{"compound": "TlF2", "space_group": "I4/mmm", "method": "ML-r2SCAN", "electron effective mass [m0]": 0.84}